ML-RPBE predicts that the (103) surface of Cs3K3Te9C32 [I4/m] has a RPBE adsorption energy of CO of -0.53 eV. ML-DFT-r2SCAN predicts that Ag2HgSiTe3Se(010) surface [Cm] has a meta-GGA (r2SCAN) adsorption energy for *H of 0.65 eV. an ML model of the study of adsorption in HSE06+D4 (starting from r2SCAN's structures) gives the (010) surface of Hf3CAs2 [Immm] an E_ads(H) from HSE06+D4 of -0.25 eV. ML-RPBE gives the (001) facet of vanadium zinc silicide (V2ZnSi3) [C2] a RPBE-calculated hydrogen adsorption energy ΔE_H* of -0.13 eV. ML-RPBE gives the (0001) facet of copper nickel aluminum silicide (Cu3NiAlSi3) [R3] a RPBE-calculated carbon adsorption energy ΔE_C* of 3.30 eV. an ML model of the study of adsorption in HSE06+D4 (starting from r2SCAN's structures) predicts that the (310) facet of Sr3Zn2 intermetallic [P4/mbm] has an E_ads(N) from HSE06+D4 of -1.32 eV. an ML model of the study of adsorption in HSE06 (starting from r2SCAN's structures) gives the (110) facet of RuGa4 intermetallic [Im-3m] an E_ads of OH (HSE06) of -0.58 eV. an ML model of the study of adsorption in HSE06+D4 (starting from r2SCAN's structures) gives the (001) facet of Fe5RhBe4 intermetallic [P4/mmm] an E_ads(O) from HSE06+D4 of -1.24 eV. ML-RPBE gives the (110) facet of Pd3Ga intermetallic [Fm-3m] a RPBE-calculated hydrogen adsorption energy ΔE_H* of -0.27 eV. ML-RPBE gives the (213) facet of Y5Au2Bi intermetallic [I4/mcm] a RPBE-calculated hydrogen adsorption energy ΔE_H* of -0.95 eV. ML-RPBE gives GeSnO4(010) surface [Cmmm] a RPBE-calculated oxygen adsorption energy ΔE_O* of 3.32 eV. ML-DFT-r2SCAN gives the (111) facet of VNi20W2Zn6 intermetallic [Fm-3m] a meta-GGA (r2SCAN) adsorption energy for *H of -0.83 eV.